Machine-learning estimates, not calculations

When S in interstitial configuration with charge -2 in SiC (3C) is calculated with surrogate r2SCAN, the migration enthalpy is 1.88 eV. When interstitial Be, q = 0 in Si (diamond-cubic) is calculated with surrogate r2SCAN, the energy barrier for diffusion (excluding formation) is 0.62 eV. When the +3 state of Fe(i) in LaAlO3 (R-3c) (rhombohedral) is calculated with surrogate r2SCAN, the migration barrier is 2.06 eV.